crystal, method, remark, electron barrier [eV]
1L antimonene in contact with W (100), ML-r2SCAN+rVV10 with HSE06 band edges, this method failed a lab check, 1.14
1L MoSi₂N₄ in contact with NbC (100), ML-r2SCAN+rVV10 with HSE06 band edges, this method failed a lab check, 0.05
1L ZrSe₂ in contact with Mg (0001), ML-r2SCAN+rVV10 with HSE06 band edges, this method failed a lab check, 0.23
1L ZrS₂ in contact with CoSi₂ (111), ML-r2SCAN+rVV10 with HSE06 band edges, this method failed a lab check, 0.40